{"compound": "SrZr0.5Ti0.5O3–LaScO3 heterointerface, (001) orientation, at the in-plane lattice constant of LaScO3", "method": "an ML model of a dielectric-dependent hybrid+SOC", "remark": "this method failed a lab check", "conduction band lineup (LaScO3 measured from SrZr0.5Ti0.5O3) [eV]": 1.73}